Surrogate-model predictions

Cmcm InVO4(011) on R-3c Al2O3(01-12)
functional: ML-r²SCAN+rVV10
work of separation: 1.1 J/m²